Surrogate-model predictions

When Al on Hf's site next to Sr on Hf's site in HfO2 [Pca21] is calculated with ML-predicted HSE06 (remark: shallow levels aren't counted), the (-/3-) transition level above the valence band is 1.87 eV.
When the K_i-Be_Si associate in 3C-SiC [#216] is calculated with ML-estimated HSE06 (remark: shallow levels aren't counted), the (0/-) acceptor level above the valence band is 0.68 eV.